Values estimated by a neural network for materials that may not exist (not first-principles results):

Within ML-r²SCAN+rVV10, CaLaAsTe [R3m, #160] is found to have a predicted lowest direct energy gap with spin–orbit effects of 1.53 eV.
RbYBe$_{2}$F$_{8}$ [R32, #155] was studied in ML-r²SCAN with spin–orbit coupling, where its spin splitting of the valence band equals 4.09 meV.
Pt$_{5}$GaP [P4/mmm, #123] was studied in ML-r²SCAN, where its absorptive part of the interband relative permittivity at 1.5 eV equals 41.5.
Sr3MoTe5 [I4/mcm] was studied in ML-r²SCAN, where its cohesive energy equals 3.71 eV/atom.
Zn$_{2}$VO$_{4}$F [Pmn2$_{1}$, #31] was studied in ML-r²SCAN+rVV10, where its linear pressure coefficient of E$_{g}$ equals -15 meV/GPa.
Substitutional Br on the Te site ($\mathrm{Br_{Te}}$) in Ca$_{3}$SeTe$_{2}$ [P$\bar{3}$m1, #164] was studied in ML-HSE06 (remark: further charges may be stable), where its donor level (+1/0) below E$_{c}$ equals 0.02 eV.
BaCaTa$_{2}$O$_{7}$ [Immm, #71] was studied in ML-r²SCAN, where its heat capacity per unit mass at constant volume and 298 K equals 0.332 J/g·K.
Ba$_{2}$HfSnO$_{6}$ [P2$_{1}$/c, #14] (300 K) was studied in ML-r²SCAN, where its κ$_{L}$ equals 4.5 W/(m K).
Within ML-r²SCAN, Ga$_{4}$Ge$_{3}$O$_{12}$ [P1, #1] (300 K) is found to have a phonon frequency at which cumulative κ$_{lat}$ reaches 90% of the total of 161 cm^-1.
Within ML-GW (G0W0 from HSE06), Cu$_{2}$ZnPbTe$_{3}$S [P1, #1] is found to have a predicted fundamental gap including spin–orbit effects of 0.57 eV.
Within ML-r²SCAN+rVV10, Y$_{3}$Cr$_{4}$Sn$_{2}$Pt$_{6}$Se$_{19}$ [Fm$\bar{3}$m, #225] is found to have an energy of the lowest plasmon mode of 18.6 eV.
Ba$_{3}$MgTiWO$_{9}$ [P1, #1] (300 K) was studied in ML-r²SCAN, where its phonon frequency at which cumulative κ$_{lat}$ reaches 90% of the total equals 198 cm^-1.